Neural-network predictions (not simulated directly)

ML-r2SCAN+rVV10 run on a-Ge₅₀As₁₂Sb₇Te₃₁ (remark: a learned potential made the glass) finished: volumetric mass density = 5.45 g/cm^3